Estimates for ideal, clean interfaces

ML-predicted r2SCAN+rVV10 run on P4/mmm BaNb7O9(001) on I41md NbAs(103) finished: ideal work of separation = 1.1 J m-2
ML-predicted r2SCAN+rVV10 run on arsenic telluride (201) on copper aluminum disulfide (101) finished: ideal work of separation = 0.3 J m-2